1. Mg6IrCu5 in I4/mmm, #139: ML-r2SCAN meta-GGA formation enthalpy -0.13 eV atom⁻¹
2. Hf4Ir3Cu in Pmm2, #25: ML-r2SCAN meta-GGA formation enthalpy -0.83 eV atom⁻¹